ML estimates for real and hypothetical materials (not first-principles results)

ML-r²SCAN+rVV10 run on Sn₃O₄ (tritin tetraoxide) (space group P2₁/c, No. 14), neutral missing tin atom, under tin-rich conditions finished: E_form = 5.10 eV
ML-r2SCAN run on double perovskite tricalcium tellurate, at a temperature of 300 K finished: isotopically pure κph = 3.3 W/mK